Task: estimate the ML-r2SCAN+rVV10 result for RbCaVS4 (P21/m).
Answer: electron effective mass 2.08 m_e